Crystal	Method	Remark	Result
In0.25Ga0.75As0.75Sb0.25/In0.5625Ga0.4375As on InP(110)	ML-HSE06 + SOC	this method failed a lab check	valence band offset of In₀.₂₅Ga₀.₇₅As₀.₇₅Sb₀.₂₅ with respect to In₀.₅₆₂₅Ga₀.₄₃₇₅As 0.24 eV
InGaP (12.5% In)/AlGaP (37.5% Al) interface, pseudomorphic on In₀.₈₂Al₀.₁₈As(001)	ML-HSE06 + SOC	this method failed a lab check	valence band offset of In₀.₁₂₅Ga₀.₈₇₅P with respect to Al₀.₃₇₅Ga₀.₆₂₅P 0.15 eV